Machine-learning estimates (not first-principles results).

When Cr2 Cu3 S6 U1 [C2/m, #12] is calculated with ML-r²SCAN, the predicted band gap is 0.1 eV.